Estimated by a model fitted to DFT

## P-62m Pd2Si(10-10) on Fm-3m LuN(100)
surrogate r2SCAN+rVV10 results
remark: this method failed a lab check: work of separation
work of separation: 2.45 J/m²

## Cu2WS4(001) on top of cubic ZnS(100)
surrogate r2SCAN+rVV10 results
work of separation: 0.42 J/m²

## I4/mcm RbN3(001) on Fm-3m SrS(100)
surrogate r2SCAN+rVV10 results
work of separation: 0.46 J/m²

## As2S3(010) on top of Cu2HgSiTe4(110)
surrogate r2SCAN+rVV10 results
work of separation: 0.37 J/m²

## HoRh(110) on top of InGaP2(112) [zincblende (110)]
surrogate r2SCAN+rVV10 results
remark: this method failed a lab check: work of separation
work of separation: 2.32 J/m²

## HoMg(110) on top of Na2Se(110)
surrogate r2SCAN+rVV10 results
remark: this method failed a lab check: work of separation
work of separation: 0.85 J/m²

## Pm-3m NdCd(100) on Fm-3m TiN(100)
surrogate r2SCAN+rVV10 results
work of separation: 1.6 J/m²

## Pt3Ge(101) on top of LaMg2(111)
surrogate r2SCAN+rVV10 results
work of separation: 3.78 J/m²

## Pnma MoGe2(001) on Cmcm YGe3(001)
surrogate r2SCAN+rVV10 results
work of separation: 2.37 J/m²

## Hf5Te4(110) on top of BiTi8O7(010)
surrogate r2SCAN+rVV10 results
work of separation: 0.99 J/m²

## NiAl(110) on top of ZrAl3(001)
surrogate r2SCAN+rVV10 results
work of separation: 2.97 J/m²

## RuO2(100) on top of SrRuO3(100)
surrogate r2SCAN+rVV10 results
work of separation: 2.43 J/m²

## BaMoO3(110) on top of ilmenite-type CaSnO3(10-14)
surrogate r2SCAN+rVV10 results
remark: this method failed a lab check: work of separation
work of separation: 1.81 J/m²

## P63/mmc Ti3SiC2(0001) on P63/mmc Re(10-11)
surrogate r2SCAN+rVV10 results
work of separation: 5.71 J/m²

## CuAu3(110) on top of CaNb2O6(100)
surrogate r2SCAN+rVV10 results
remark: this method failed a lab check: work of separation
work of separation: 0.96 J/m²

## Fd-3m ScNi2(110) on Cmmm Ta5B6(010)
surrogate r2SCAN+rVV10 results
work of separation: 5.47 J/m²

## Mo(110) on top of La2Zr2O7(110)
surrogate r2SCAN+rVV10 results
remark: this method failed a lab check: work of separation
work of separation: 1.06 J/m²

## Mo2N(001) on top of YNi2(111)
surrogate r2SCAN+rVV10 results
work of separation: 3.01 J/m²

## P42/mnm RuO2(101) on I4/mcm TlInTe2(110)
surrogate r2SCAN+rVV10 results
remark: this method failed a lab check: work of separation
work of separation: 0.95 J/m²

## Ni2Si(100) on top of NbPd3(001)
surrogate r2SCAN+rVV10 results
work of separation: 4.19 J/m²

## P-31m CdAs2O6(10-10) on Fm-3m BaTe(100)
surrogate r2SCAN+rVV10 results
work of separation: 0.94 J/m²

## Ni(110) on top of V8N(100)
surrogate r2SCAN+rVV10 results
work of separation: 5.61 J/m²

## F-43m VFeSb(100) on Fm-3m LiH(100)
surrogate r2SCAN+rVV10 results
work of separation: 1.24 J/m²

## PtSn2(110) on top of Sc2C(10-10)
surrogate r2SCAN+rVV10 results
work of separation: 1.9 J/m²